Crystal; Functional; Remark; Schottky barrier to the conduction band [eV]
cubic TaN (100)/tetragonal GeO2 (100) interface; ML-r2SCAN+rVV10 with HSE06 band edges; this method failed a lab check; -0.08
BaMoO3 (100)/Mg2PN3 (100) interface; ML-r2SCAN+rVV10 with HSE06 band edges; this method failed a lab check; 3.20
ZrSiS (001)/CaCN2 (01-12) interface; ML-r2SCAN+rVV10 with HSE06 band edges; this method failed a lab check; 3.19
Sr (0001)/BaO (100) interface; ML-r2SCAN+rVV10 with HSE06 band edges; this method failed a lab check; 0.03
W2B (001)/Mg2V2O7 (001) interface; ML-r2SCAN+rVV10 with HSE06 band edges; this method failed a lab check; 0.51
Pmmn RuB2(110) on P-62m CaAgAs(10-10); ML-r2SCAN+rVV10 with HSE06 band edges; this method failed a lab check; -0.03
Pnma HfSi(110) on R-3m LaCuO2(01-12); ML-r2SCAN+rVV10 with HSE06 band edges; this method failed a lab check; 1.26
PtTe2 (0001)/Ag3AsS4 (010) interface; ML-r2SCAN+rVV10 with HSE06 band edges; this method failed a lab check; 0.48
ScPd3 (111)/RbF (100) interface, coincidence cell 2; ML-r2SCAN+rVV10 with HSE06 band edges; this method failed a lab check; 1.21
Pm-3m CoGa(110) on P21/m ZrS3(001); ML-r2SCAN+rVV10 with HSE06 band edges; this method failed a lab check; 0.21
NiS (11-20)/GaP (110) interface; ML-r2SCAN+rVV10 with HSE06 band edges; this method failed a lab check; 1.34
TiGe2 (010)/ZnSnF6 (01-12) interface; ML-r2SCAN+rVV10 with HSE06 band edges; this method failed a lab check; 0.43
Au (111)/Bi2Te2S (0001) interface; ML-r2SCAN+rVV10 with HSE06 band edges; this method failed a lab check; -0.66
Fm-3m Al(111) on Pnnm FeAs2(001); ML-r2SCAN+rVV10 with HSE06 band edges; this method failed a lab check; 0.79
Al (100)/trigonal GeO2 (10-11) interface; ML-r2SCAN+rVV10 with HSE06 band edges; this method failed a lab check; 0.27
HoMg (100)/WS2 (0001) interface; ML-r2SCAN+rVV10 with HSE06 band edges; "this method failed a lab check; 4f levels left out"; 0.55